Estimates, from a fitted model

Columns: ML-estimated highest phonon frequency [THz]; ML-estimated room-temperature thermal conductivity [W/(m K)]
Li6C2SN3BrO, 57.6 1.8
Ba4Ga2CuS6F4, 14.3 1.3
Zn4.5GdSn0.5O7, 19.4 4.1
TiAg2F6, 19.2 0.78
Al6O (P-31m, no. 162), 15.3 17
Be3B2S6, 27.0 9
Mn2Sb0.91Ge0.09, 7.40 3.4
SrMn(SiO3)2, 32.2 2.9
BiSeCl, 6.81 1.0
CoCl3O9, 37.3 2.1
Sc0.38Bi0.62S, 9.23 3.5
Cs2Hf0.99Ir0.01Cl6, 9.60 0.73
Na3TcO5, 26.3 2.3
Rb2PdBr4, 7.21 1.0
Rb2Ti3OF12, 24.3 1.1
PRhO4, 32.9 12